{"compound": "Al₂Cu₄Ni₁₆O₂₃", "space_group": "C2", "method": "ML-r²SCAN+U", "c-axis hole effective mass [m_0]": 3.6}
{"compound": "Rb₂Zn₃Se₄", "space_group": "Ibam", "method": "ML-r2SCAN", "c-axis hole effective mass [m_0]": 2.33}
{"compound": "CaAl₂Sn₂Se₅O", "space_group": "C222", "method": "ML-r²SCAN+rVV10", "c-axis hole effective mass [m_0]": 0.65}
{"compound": "CdV2I6", "space_group": "C2/m", "method": "ML-r²SCAN+U+rVV10", "c-axis hole effective mass [m_0]": 7.0}
{"compound": "CsBa2IO6", "space_group": "R-3", "method": "ML-r2SCAN", "c-axis hole effective mass [m_0]": 5.2}
{"compound": "Cs₄BaHf₄I₂₂", "space_group": "P2/c", "method": "ML-r²SCAN+rVV10", "c-axis hole effective mass [m_0]": 2.29}
{"compound": "Li₂OsO₄", "space_group": "P6̄2m", "method": "ML-r2SCAN", "c-axis hole effective mass [m_0]": 5.5}
{"compound": "CsDySe2", "space_group": "R-3m", "method": "ML-r²SCAN+rVV10", "c-axis hole effective mass [m_0]": 3.3}
{"compound": "RbEuCl₃", "space_group": "P4/mbm", "method": "ML-r²SCAN+rVV10", "c-axis hole effective mass [m_0]": 19.4}
{"compound": "BaSb₂Se₄", "space_group": "Cmcm", "method": "ML-r²SCAN+rVV10", "c-axis hole effective mass [m_0]": 0.30}
{"compound": "RhGaO₃", "space_group": "R3̄c", "method": "ML-r2SCAN", "c-axis hole effective mass [m_0]": 2.46}
{"compound": "Rb₆Si₁₀O₂₃", "space_group": "P6̄2m", "method": "ML-r²SCAN+rVV10", "c-axis hole effective mass [m_0]": 5.2}
{"compound": "RuInGa₂", "space_group": "Pmn2₁", "method": "ML-r²SCAN+rVV10", "c-axis hole effective mass [m_0]": 0.53}
{"compound": "Tl5LaBr8", "space_group": "I-4", "method": "ML-r²SCAN+rVV10", "c-axis hole effective mass [m_0]": 2.95}
{"compound": "Si3Ge3W2N12", "space_group": "P4/ncc", "method": "ML-r2SCAN", "c-axis hole effective mass [m_0]": 3.1}
{"compound": "SrCa₃P₂I₂", "space_group": "P3m1", "method": "ML-r2SCAN", "c-axis hole effective mass [m_0]": 4.0}
{"compound": "FrBaYF6", "space_group": "P3", "method": "ML-r2SCAN", "c-axis hole effective mass [m_0]": 16.1}
{"compound": "ScSBr", "space_group": "P3m1", "method": "ML-r²SCAN+rVV10", "c-axis hole effective mass [m_0]": 1.26}
{"compound": "Tl₂(CN₂)NCl", "space_group": "P3̄", "method": "ML-r2SCAN", "c-axis hole effective mass [m_0]": 1.27}
{"compound": "K2GePt2PbSe4", "space_group": "P-1", "method": "ML-r²SCAN+rVV10", "c-axis hole effective mass [m_0]": 0.97}
{"compound": "FrNa2ScBr6", "space_group": "R3", "method": "ML-r²SCAN+rVV10", "c-axis hole effective mass [m_0]": 8.6}
{"compound": "RbMgI3", "space_group": "P63/mmc", "method": "ML-r²SCAN+U+rVV10", "c-axis hole effective mass [m_0]": 1.36}
{"compound": "orthorhombic YVO₃", "method": "ML-r²SCAN+U", "c-axis hole effective mass [m_0]": 7.8}
{"compound": "PbZrO4", "space_group": "I41md", "method": "ML-r2SCAN", "c-axis hole effective mass [m_0]": 2.40}